Machine-learning estimates, not calculations

compound  method  remark  work of separation [J/m²]
fcc Cu(110) with a cubic TmAu(110) overlayer  ML-predicted r2SCAN+rVV10  -  3.03
orthorhombic Sr3Sn2O7(100) with a cubic BaSnO3(100) overlayer  ML-predicted r2SCAN+rVV10  -  2.93
P63/mmc Ti(10-10) on F-43m BeTe(110)  ML-predicted r2SCAN+rVV10  this method failed a lab check: work of separation  2.05
hexagonal AlN(10-10) with a hexagonal Ru2B3(10-12) overlayer  ML-predicted r2SCAN+rVV10  this method failed a lab check: work of separation  3.24
cubic HoTl(111) with a cubic HfB12(111) overlayer  ML-predicted r2SCAN+rVV10  -  3.8
hexagonal Hf3Al3C5(0001) with a tetragonal TaO2(101) overlayer  ML-predicted r2SCAN+rVV10  -  2.52
cubic AgCl(100) with a tetragonal Ni2B(101) overlayer  ML-predicted r2SCAN+rVV10  this method failed a lab check: work of separation  1.59
hexagonal InN(10-10) with a cubic TaN(100) overlayer  ML-predicted r2SCAN+rVV10  this method failed a lab check: work of separation  2.3
fcc Pb(111) with a fcc Pt(100) overlayer  ML-predicted r2SCAN+rVV10  -  3.35
AuCu3-type TmIn3(111) with a bcc Ta(110) overlayer  ML-predicted r2SCAN+rVV10  -  3.1
orthorhombic Ag2O3(110) with a hexagonal Ti5Si3(10-11) overlayer  ML-predicted r2SCAN+rVV10  this method failed a lab check: work of separation  8.27
Sn(100)/Mo-terminated Mo3Si(001) (A15 structure) stack  ML-predicted r2SCAN+rVV10  this method has passed no lab check, and failed one on pairs that react  2.62
F-43m CdSe(111)A on F-43m AlSb(111)B  ML-predicted r2SCAN+rVV10  -  1.44
tetragonal Ti2N(111) with a tetragonal ZrSiS(001) overlayer  ML-predicted r2SCAN+rVV10  -  2.27
cubic PbTiO3(100) with a tetragonal MnIr(101) overlayer  ML-predicted r2SCAN+rVV10  this method failed a lab check: work of separation  1.92
Fd-3m SrPd2(110) on P-421c Pd4S(100)  ML-predicted r2SCAN+rVV10  -  2.76